| Formula | Functional | Interface distance d_int [Å] |
|---|---|---|
| NiSi (210) (MnP type) with a Sr (111) overlayer | ML-r²SCAN+rVV10 | 1.8 |
| Fe(110) on YF3(010) (β-YF3 structure) | ML-r²SCAN+rVV10 | 2.2 |
| CuZn(110) on Sb2O3(100) (valentinite structure) | ML-r²SCAN+rVV10 | 2.5 |
| Ta-ended TaN (0001) (ε-TaN structure) with a Rh (111) overlayer | ML-r²SCAN+rVV10 | 2.1 |
| Bi₂O₃ (010) (bismite type) with a Bi (0001) overlayer | ML-r²SCAN+rVV10 | 2.8 |
| Ni(111) on BN(0001) (layered boron nitride structure) | ML-r²SCAN+rVV10 | 3.0 |
| BeO (101̄0) (wurtzite type) with a Cu (111) overlayer | ML-r²SCAN+rVV10 | 2.3 |
| VC (001) (rock salt type) with a Fe (110) overlayer | ML-r²SCAN+rVV10 | 1.6 |
| La₂SiO₅ (100) (X1 oxyorthosilicate type) with a Pt (111) overlayer | ML-r²SCAN+rVV10 | 2.3 |
| MgTiO₃ (0001) (ilmenite type) with a Bi (0001) overlayer | ML-r²SCAN+rVV10 | 2.6 |
| MgTiO₃ (101̄4) (ilmenite type) with a Pb (001) overlayer | ML-r²SCAN+rVV10 | 2.3 |
| LiF (001) (rock salt type) with a CuAu (101) overlayer | ML-r²SCAN+rVV10 | 2.8 |
| V-ended VB₂ (0001) (aluminium diboride type) with a La (111) overlayer | ML-r²SCAN+rVV10 | 2.6 |
| TiAl-ended Ti₃AlC (111) (antiperovskite type) with a Pt (001) overlayer | ML-r²SCAN+rVV10 | 1.9 |
| Ta₂O₅ (100) (B-type pentoxide type) with a CuZn (110) overlayer | ML-r²SCAN+rVV10 | 2.2 |
| Nb(110) on WB(110) (α-MoB structure) | ML-r²SCAN+rVV10 | 1.7 |
| Ta₃N₅ (011) (pseudobrookite type) with a Ga (010) overlayer | ML-r²SCAN+rVV10 | 1.1 |
| GaPO₄ (011̄2) (berlinite type) with a CoAl (110) overlayer | ML-r²SCAN+rVV10 | 1.5 |
| LaOBr (001) (matlockite type) with a Cd (0001) overlayer | ML-r²SCAN+rVV10 | 3.5 |
| Al₂O₃ (011̄2) (corundum structure) with a Sb (0001) overlayer | ML-r²SCAN+rVV10 | 2.8 |
| Cu₂O (111) (cuprite type) with a Zn (0001) overlayer | ML-r²SCAN+rVV10 | 1.9 |
| Al-ended Ta₂AlC (0001) (211 MAX type) with a Ti (0001) overlayer | ML-r²SCAN+rVV10 | 2.3 |
| Sr-ended SrHfO₃ (101) (orthorhombic perovskite type) with a Rh (001) overlayer | ML-r²SCAN+rVV10 | 2.3 |
| BeO (101̄0) (wurtzite type) with a Ni (001) overlayer | ML-r²SCAN+rVV10 | 2.1 |
| CoSi (110) (FeSi type) with a Ga (010) overlayer | ML-r²SCAN+rVV10 | 1.4 |
| Ag(111) on SiC(11−20) (4H structure) | ML-r²SCAN+rVV10 | 2.1 |
| Ni₂Si (101) (Co2Si type) with a Sn (100) overlayer | ML-r²SCAN+rVV10 | 1.9 |
| La-ended La₂SiO₅ (010) (X1 oxyorthosilicate type) with an Ag (001) overlayer | ML-r²SCAN+rVV10 | 2.2 |
| CaTiO₃ (100) (orthorhombic perovskite type) with a Cu (111) overlayer | ML-r²SCAN+rVV10 | 1.9 |
| TaSi₂ (0001) (C40 type) with a Cd (0001) overlayer | ML-r²SCAN+rVV10 | 2.5 |
| TiB (101) (FeB type) with a Bi (0001) overlayer | ML-r²SCAN+rVV10 | 1.7 |
| TiN (001) (rock salt type) with a TiAl (101) overlayer | ML-r²SCAN+rVV10 | 2.1 |